Machine-learning estimates, not calculations

formula & space group & case & theory & result \\
\hline
3C-SiC & - & F_C substitution beside a Cl_C substitution & ML-HSE06 & energy gain upon Cl_C(+1) + F_C(+1) + e⁻ → Cl_C–F_C(+1) 0.99 eV \\
α-Al2O3 & - & Ge on Al's site next to Lu on Al's site & ML-estimated HSE06 & binding energy (positive if they attract) (between neutral defects) 0.12 eV \\
m-HfO2 & - & Co_i-Na_i pair & ML-HSE06 & pair binding energy (Co_i(+1) + Na_i(+1) → Co_i–Na_i(+2)) -0.07 eV \\
diamond & - & substitutional Ge on the C sublattice paired with a vacancy on the C site & ML-estimated HSE06 & binding energy evaluated at mid-gap 6.71 eV \\
wurtzite GaN & P63mc & vacancy of N next to interstitial Na & ML-HSE06 & binding energy of the pair in charge state 0 1.22 eV \\